Surrogate-model predictions

{"formula": "diamond", "case": "nearest-neighbour pair of one B atom in place of a host C atom and one Bi atom in place of a host C atom", "xc": "surrogate HSE06", "remark": "shallow levels aren't counted", "distance of the +1/0 level below the conduction band [eV]": 4.41}
{"formula": "zircon, ZrSiO4", "case": "Mg_Zr substitutional defect in the first coordination shell of substitutional In on the Si site", "xc": "ML-HSE06", "remark": "shallow levels aren't counted", "transition level below conduction band (+1/0) [eV]": 6.15}
{"formula": "HfZrO4", "sg": "Pc", "case": "Ba at a site normally held by Zr with Mn occupying one Hf site as its nearest neighbour, an ordered alloy", "xc": "ML-HSE06", "remark": "shallow levels aren't counted", "energy of the 0/-1 transition below the conduction band bottom [eV]": 3.93}
{"formula": "2H-WSe2", "case": "Mg substituting for W directly beside substitutional Nb on the W site", "xc": "estimated HSE06", "remark": "shallow levels aren't counted", "distance of the -2/-3 level below the conduction band [eV]": 0.19}
{"formula": "crystalline InGaZnO4, with Ga and Zn ordered in rows", "case": "Re on Ga's site next to interstitial N", "xc": "ML-estimated HSE06", "remark": "shallow levels aren't counted", "transition level below conduction band (+1/0) [eV]": 0.41}
{"formula": "α-quartz SiO2", "case": "C_i defect and the N_O substitutional defect side by side", "xc": "estimated HSE06", "remark": "shallow levels aren't counted", "-1/-3 level below the conduction band minimum [eV]": 0.79}
{"formula": "beta-Ga2O3", "sg": "C2/m", "case": "one Mo atom in place of a host Ga atom in the first coordination shell of one W atom in place of a host Ga atom", "xc": "estimated HSE06", "remark": "shallow levels aren't counted", "+1/0 thermodynamic level below the CBM [eV]": 0.74}